| formula | symmetry | system | method | result |
|---|---|---|---|---|
| BeTaO | R-3m | - | ML-r2SCAN | theoretical density 10.5 g/cm^3 |
| Li₂ScAlSe₄ | P-1, No. 2 | at 300 K | ML-r2SCAN+rVV10 | phononic thermal diffusivity 1.07 mm²/s |
| Cs₄Sn₂Sb₃Au | F-43m, No. 216 | - | ML-r2SCAN | Debye temperature T_D 113 K |
| InPO₄ | C2, No. 5 | - | ML-r2SCAN | average sound velocity 2.53 km/s |
| CoFe6Si | P4/nmm | - | ML-r2SCAN | real part of the dielectric constant at a wavelength of 633 nm -3.0 |
| LaRhPdIn | P-3m1 | - | ML-r2SCAN | root mean square (RMS) electron velocity on the Fermi surface 5.18 ×10⁵ m/s |
| Sr₄Zn₃F₁₄ | P-62m, No. 189 | - | ML-r2SCAN | max. longitudinal piezo coefficient d 8.4 pC/N |
| NiCo5Se8 | F-43m | - | ML-r2SCAN | root mean square (RMS) electron velocity on the Fermi surface 2.92 ×10⁵ m/s |
| C12H9Br2ClN2Zn | P-1 | - | ML-r2SCAN+rVV10 shifted to the HSE06 gap | birefringence (λ = 589 nm) 0.51 |
| HfSc₄Ti₃Te₄ | Cm, No. 8 | - | ML-r2SCAN | R(633 nm) 46.7 % |
| Bi4AuSe2S | P-6m2 | - | ML-r2SCAN | elastic constant C33 70 GPa |
| Eu₂NpPuN₄ | P2/m, No. 10 | - | ML-r2SCAN | N(E_F) with SOC 0.76 per eV per atom |